A fitted model's guesses.

According to ML-r²SCAN, the (210) surface of NaBr (Fm-3m) (from the bulk band edges) has an ionisation energy of 6.64 eV.

According to ML-HSE, the (102) surface of tetragonal Be₂SeO (I4̄2d) (from the bulk band edges) has an ionisation energy of 6.71 eV.